Calculated results with some random noise added

{"formula": "o-hafnia", "sg": "Pca2_1", "case": "substitutional Zr impurity at the Hf site paired with a substitutional Mg impurity at the Hf site", "xc": "approximate HSE06 hybrid DFT", "remark": "the host may rearrange around Mg_Hf–Zr_Hf(+1); the host may rearrange around Mg_Hf(+1)", "pair binding energy ((Mg_Hf-Zr_Hf)^{+} from Mg_Hf^{+} + Zr_Hf^{0}, energy released on pairing) [eV]": 0.99}
{"formula": "diamond cubic silicon", "case": "Zn at a substitutional site paired with Zn at a substitutional site", "xc": "approximate HSE06 hybrid DFT", "pair binding energy (neutral pair from neutral constituents, energy released on pairing) [eV]": 0.96}